Surrogate-model predictions

We ran surrogate r2SCAN+rVV10 on CuCrO$_2$(1$\bar{1}$02) with a Ti$_5$Si$_4$(001) overlayer (remark: this method failed a lab check: work of separation) and found that its work of separation W$_{sep}$ is 1.9 J m-2.

We ran surrogate r2SCAN+rVV10 on Fm-3m Au(111) on Pnma P2O5(100) (remark: this method failed a lab check: work of separation) and found that its work of separation W$_{sep}$ is 0.2 J m-2.

When GdAlO$_3$(001) with a WC(10$\bar{1}$0) overlayer is calculated with surrogate r2SCAN+rVV10 (remark: this method failed a lab check: work of separation), the work of separation W$_{sep}$ is 1.6 J m-2.

When RbYS$_2$(10$\bar{1}$4) with a VB$_2$(10$\bar{1}$1) overlayer is calculated with surrogate r2SCAN+rVV10 (remark: this method failed a lab check: work of separation), the work of separation W$_{sep}$ is 0.8 J m-2.

We ran surrogate r2SCAN+rVV10 on Im-3m Ta(100) on P42/nmc Nb4O5(101) and found that its work of separation W$_{sep}$ is 3.2 J m-2.

We ran surrogate r2SCAN+rVV10 on F-43m GaSb(110) on R-3m CuCrO2(1-102) and found that its work of separation W$_{sep}$ is 0.9 J m-2.

When the interface between Cu(001) and cubic perovskite-structured SrVO$_3$(110) is calculated with surrogate r2SCAN+rVV10 (remark: this method has passed no lab check, and failed one on pairs that react), the work of separation W$_{sep}$ is 1.2 J m-2.

When LaZn$_5$(10$\bar{1}$0) with a MoN(10$\bar{1}$1) overlayer is calculated with surrogate r2SCAN+rVV10, the work of separation W$_{sep}$ is 2.8 J m-2.

We ran surrogate r2SCAN+rVV10 on Si(110) with a Hf$_5$Te$_4$(100) overlayer (remark: this method failed a lab check: work of separation) and found that its work of separation W$_{sep}$ is 1.5 J m-2.

We ran surrogate r2SCAN+rVV10 on Si$_2$N$_2$O(100) with a Nb$_6$C$_5$(021) overlayer (remark: this method failed a lab check: work of separation) and found that its work of separation W$_{sep}$ is 2.5 J m-2.

We ran surrogate r2SCAN+rVV10 on P63/mmc Dy(10-11) on Fm-3m CoSi2(111) and found that its work of separation W$_{sep}$ is 3.6 J m-2.

When Y$_3$GaO$_6$(110) with a Sn(101) overlayer is calculated with surrogate r2SCAN+rVV10 (remark: this method failed a lab check: work of separation), the work of separation W$_{sep}$ is 0.7 J m-2.

We ran surrogate r2SCAN+rVV10 on TaB$_2$(10$\bar{1}$1) with a SrHg(100) overlayer and found that its work of separation W$_{sep}$ is 1.9 J m-2.

We ran surrogate r2SCAN+rVV10 on Zn$_2$V$_2$O$_7$(110) with a FePt(100) overlayer (remark: this method failed a lab check: work of separation) and found that its work of separation W$_{sep}$ is 1.9 J m-2.

When P6/mmm VB2(10-11) on Pnma YScO3(001) is calculated with surrogate r2SCAN+rVV10 (remark: this method failed a lab check: work of separation), the work of separation W$_{sep}$ is 1.6 J m-2.

When the interface between Ta(110) and antifluorite-structured Na$_2$O(111) is calculated with surrogate r2SCAN+rVV10 (remark: this method failed a lab check: a work of adhesion's change between two substrates), the work of separation W$_{sep}$ is 0.5 J m-2.

We ran surrogate r2SCAN+rVV10 on Cr(110) on V-ended VB2(0001) (aluminium diboride structure) (remark: this method has passed no lab check, and failed one on pairs that react) and found that its work of separation W$_{sep}$ is 5.1 J m-2.

We ran surrogate r2SCAN+rVV10 on P4/mbm Hf3Si2(100) on P4/nmm Ba2OTe(001) (remark: this method failed a lab check: work of separation) and found that its work of separation W$_{sep}$ is 1.2 J m-2.

When TbVO$_4$(100) with a Pt$_2$Ge$_3$(100) overlayer is calculated with surrogate r2SCAN+rVV10 (remark: this method failed a lab check: work of separation), the work of separation W$_{sep}$ is 1.1 J m-2.

We ran surrogate r2SCAN+rVV10 on Mg(10$\bar{1}$1) with a VTc(110) overlayer and found that its work of separation W$_{sep}$ is 2.8 J m-2.

We ran surrogate r2SCAN+rVV10 on P42/mnm V8N(110) on Pnma NiSi(111) and found that its work of separation W$_{sep}$ is 4.8 J m-2.

We ran surrogate r2SCAN+rVV10 on NbBO$_4$(100) with a SrGa$_4$(101) overlayer (remark: this method failed a lab check: work of separation) and found that its work of separation W$_{sep}$ is 1.1 J m-2.

We ran surrogate r2SCAN+rVV10 on YPO$_4$(110) with a rock-salt NbN(100) overlayer (remark: this method failed a lab check: work of separation) and found that its work of separation W$_{sep}$ is 0.9 J m-2.

We ran surrogate r2SCAN+rVV10 on Pb(001) on BaO-ended BaZrO3(001) (cubic perovskite structure) (remark: this method failed a lab check: a work of adhesion's change between two substrates) and found that its work of separation W$_{sep}$ is 0.5 J m-2.